Machine-learning estimates, not calculations

YB6(111)/CuZn(110) interface by ML-r²SCAN+rVV10 (remark: this method has passed no lab check, and failed one on pairs that react) → interface separation energy 1.76 J/m^2
Hf-ended SrHfO3(101)/Al(111) interface by ML-r²SCAN+rVV10 (remark: this method failed a lab check: a work of adhesion's change between two substrates) → interface separation energy 1.31 J/m^2
YSi(001) deposited on HfW2(110) by ML-r²SCAN+rVV10 → work of separation per unit area 3.29 J/m^2
AlGaN2(010) [wurtzite (10-10)] deposited on ferroelectric orthorhombic ZrO2(100) by ML-r²SCAN+rVV10 → work of separation per unit area 1.77 J/m^2